| formula | space group | theory | remark | result |
|---|---|---|---|---|
| Pb2Pt6Si | P-62m, no. 189 | ML-DFT (r2SCAN) | - | reflectance at 550 nm 60.2 % |
| Ba2CuRh | R-3m, no. 166 | ML-DFT (r2SCAN) | - | predicted band gap including spin-orbit coupling 0.00 eV |
| B12CTa5TiZr4 | R3m, no. 160 | ML-DFT (r2SCAN) | - | ε″ (interband, 5 eV) 11.0 |
| Ti–Hf–La–O glass (15.8 at.% Ti, 15.8 at.% Hf, 2 at.% La and 66.3 at.% O) | - | ML-r²SCAN with HSE06's shift | a learned potential made the glass; this method failed a lab check | RI at 633 nm 2.227 |